This document contains no calculations or measurements, only machine-learned estimates of what each named method would give. Some random noise has been added.

With surrogate r2SCAN+rVV10, the relaxed work of separation (impurity left on the energetically preferred surface) for the K(110)-on-TiC(110) (rock salt structure) interface carrying 7.6 atoms of S per square nanometre (remark: this method has passed no lab check, and failed one on pairs that react) is 1.58 J/m2.
The segregation energy (best interface site versus semiconductor bulk, negative values favour pile-up) that surrogate r2SCAN assigns to substitutional Al placed at the TaPt2-on-Si(001) interface (remark: an idealized interface) is about -2.0 eV.
The surrogate HSE06 result for the pairwise binding energy of Se substituting for As in the first coordination shell of a single Ta interstitial in AlAs (remark: all defects neutral) is about 0.2 eV.
The predicted pair binding energy (energy of the isolated neutral defects minus that of the neutral pair) for ZnO containing one Bi atom in place of a host Zn atom and the Cu interstitial as nearest neighbours, using surrogate HSE06, is 0.8 eV.
For the defect-defect binding energy for Be at a site normally held by W as a nearest neighbour of Bi occupying one S site in monolayer WS2 (remark: all defects neutral), the surrogate HSE06 value is 1.6 eV.
